Neural-network predictions for known or invented materials (not first-principles results)

[ML-r²SCAN+U and HSE06] RbFeF₃·2H₂O (Pcca): electronic contribution to the dielectric constant = 2.2
[ML-DFT (r2SCAN)] SrGe₃O₇ (Pnnm), (210) face: γ_surf = 0.9 J m⁻²
[ML-DFT (r2SCAN)] Ga₂Al₂ScBa₈ (R-3m): shear modulus = 10 GPa
[ML-DFT (r2SCAN)] Ag₂Sc (Immm): room-temperature resistivity = 13 uOhm cm
[ML-r²SCAN+rVV10] LaS₂Br₂ bilayer (remark: this method failed a lab check): work of separation W_sep = 0.21 J m⁻²
[ML-hybrid DFT (HSE06)] ordered Mg₀.₇₅Cd₀.₂₅S (P-4m2), cadmium antisite on the sulfur site (CdS) (remark: further charges may be stable): trap level Et − Ev (0/-1) = 3.6 eV
[ML-DFT (r2SCAN)] largely disordered HfNi deposited on a-Al₂O₃, with 4.5 interfacial O atoms per nm² (remark: a learned potential made the glass): ideal work of separation with unrelaxed surfaces = 3.6 J m⁻²
[ML-DFT (r2SCAN)] Ti₈Hf₃C₃O₂ (P4₂/mnm), neutral carbon vacancy defect (VC), under carbon-rich conditions: formation enthalpy = 3.2 eV
[ML-r²SCAN+rVV10] ML phosphorene contacted by Pt(110): work of separation without relaxation = 3.7 J m⁻²
[ML-hybrid DFT (HSE06)] TaZnNaO₄ (P4₃22), (110) face, from the bulk band edges: ionization potential (IP) = 7.0 eV
[ML-DFT (r2SCAN)] ScHg₂CsTe₄ (P3₁21): estimated band-gap energy = 1.5 eV
[ML-r²SCAN+rVV10 with HSE06 band edges] Ba₃As₂O₈(0001) (R-3m) covered by MgAl₂Se₄(0001) (R-3m): valence band discontinuity ΔEv (positive if higher in MgAl₂Se₄) = 0.7 eV